## ZnY₂CaO₅(011) surface (Pnma)
ML-BEEF-vdW, on RPBE's structures results
adsorption energy ΔE_ads of OH calculated with the BEEF-vdW functional: 0.31 eV

## MoTaSi (Pca21)
ML-r2SCAN, from the Fermi surface results
direction-averaged plasma frequency: 3.16 eV

## ZnTa₆LaSiSb₉ (P1̄)
ML-r2SCAN+rVV10 results
ΔEf: -0.35 eV per atom

## ScGa2 on Ge(110)
ML-r2SCAN with HSE06 band edges results
remark: this method failed a lab check
Schottky barrier Φn: 0.42 eV